ML estimates (not calculations).

With ML-DFT (r2SCAN), we obtain for the (112) surface of NbRh3 (I4/mmm) a r2SCAN-calculated fluorine adsorption energy ΔE_F of -1.31 eV.
With ML-r²SCAN+rVV10, we obtain for hexagonal K3Sb(0001)/CsCl-type NdHg(110) (remark: this method failed a lab check) an interface separation energy of 0.62 J m-2.
With ML-DFT (r2SCAN), we obtain for Mg2Si2TcP7 (Cmce) a bulk modulus K of 95 GPa.
With an ML model of a dielectric-dependent hybrid + spin-orbit coupling, we obtain for β-AlGaO3/β-Al0.75In0.25GaO3 on β-AlIn0.25Ga0.75O3(010) (remark: this method failed a lab check) a conduction-band offset (second layer minus the first layer) of -0.60 eV.
Calculations on Zn0.125Mg0.875S0.75Te0.25/Zn0.375Cd0.25Mg0.375S0.125Se0.875 on Zn0.125Cd0.875Se(001) with ML-HSE06 + spin-orbit coupling (remark: this method failed a lab check) yield a valence-band offset (first layer minus the second layer) of 0.06 eV.
Calculations on FeNi3 on a GaAs(110) substrate with ML-DFT (r2SCAN) yield an interface energy E_int of 1.52 J m-2.
With ML-r²SCAN+rVV10 with HSE06 band edges, we obtain for the PdBi2/ZrS3 monolayer junction (remark: this method failed a lab check) an n-SBH of 0.06 eV.
Calculations on the (001) surface of CrWO4F (P4/nmm) (from the bulk band edges) with ML-hybrid DFT (HSE06) yield an ionization potential (IP) of 8.21 eV.